Estimates only: a machine-learned model predicted what each named method would give, and no value below is a calculation or measurement. Some random noise has been added.

Result for S occupying one Si site at the plane of contact between Nb (bcc) and Si(110) (remark: an idealized interface), estimated r2SCAN meta-GGA level, interface segregation energy (lowest-energy interface site minus semiconductor bulk site): about -2.9 eV.
For the minimum segregation energy (interface minus semiconductor interior, at the most favourable site) of B on the Si sublattice at the buried interface of PtGe-covered Si(111) (remark: an idealized interface), estimated r2SCAN meta-GGA yields -0.4 eV.
Our estimated r2SCAN meta-GGA estimate of the dopant segregation energy for the Pt interstitial at the interface of Si(111) with an overlayer of Ta5Si3 (remark: an idealized interface) is about -2.2 eV.
With the estimated r2SCAN meta-GGA functional, the segregation energy (negative when the best interface site is more stable than a site inside the semiconductor) for a substitutional Ga atom at the plane of contact between Lu and Si(110) (remark: an idealized interface) works out to -0.78 eV.
Note that the estimated r2SCAN meta-GGA interfacial segregation energy for the Be/Ge(110) heterointerface hosting N at an interstitial site (remark: an idealized interface) is about -3.9 eV.
For reference, the estimated r2SCAN meta-GGA segregation energy (dopant energy at the best interface site minus that inside the semiconductor) for a single B atom replacing Si placed at the a-Ta0.6Si0.4O2.3-on-Si(001) interface (remark: an idealized interface; a learned potential made the glass) is about -0.3 eV.
This section concerns a single Te atom replacing Si at the interface that Si(001) forms with TiRh3 (relaxed from COD 1537861) (remark: an idealized interface), whose energy of segregation (dopant at the optimal interface site minus dopant in the semiconductor) in estimated r2SCAN meta-GGA is about -1.4 eV.
The segregation energy per atom (most stable interface position minus a position inside the semiconductor) obtained with estimated r2SCAN meta-GGA for B on the Si sublattice at the Mg2La (relaxed from COD 2206344)/Si(111) interface (remark: an idealized interface) is about -0.9 eV.
Entry for the Ag_i defect at the junction of Mo2C and Si(110) (remark: an idealized interface): estimated r2SCAN meta-GGA interfacial dopant segregation energy = -1.8 eV.
Going by estimated r2SCAN meta-GGA, the segregation energy for the RhSi/Si(110) interface with one Al atom in place of a host Si atom (remark: an idealized interface) should be about -1.5 eV.
The minimum segregation energy (interface minus semiconductor interior, at the most favourable site) obtained with estimated r2SCAN meta-GGA for the BaGe6/Si(110) interface with one O atom in an interstitial position (remark: an idealized interface) is -0.7 eV.
We consider Cu at an interstitial site at the interface of La on Si(001) (remark: an idealized interface), for which the estimated r2SCAN meta-GGA best-site segregation energy is about -1.0 eV.
The value we adopt for the estimated r2SCAN meta-GGA best-site segregation energy of a single Ge atom replacing Si at the junction of MoAl5 and Si(111) (remark: an idealized interface) is 0.01 eV.
